At the ML-r2SCAN level, the (133) facet of Pd$_{8}$Nb$_{4}$Ti$_{6}$Hf$_{3}$N$_{2}$ [Fmmm, No. 69] shows a specific surface energy of 2.13 J m-2. At the ML-r2SCAN+rVV10 level, the (001) facet of YGd$_{2}$KO$_{4}$I$_{2}$ [P4/mmm, No. 123] shows a specific surface energy of 0.18 J m-2. According to ML-r2SCAN, the (11$\bar{2}$2) facet of ScAl$_{3}$Se$_{5}$ [P6$_{3}$/mcm, No. 193] has a specific surface energy of 0.27 J m-2. According to ML-r2SCAN, the (131) facet of NbHf$_{5}$C$_{6}$ [C2/m, No. 12] has a specific surface energy of 1.76 J m-2.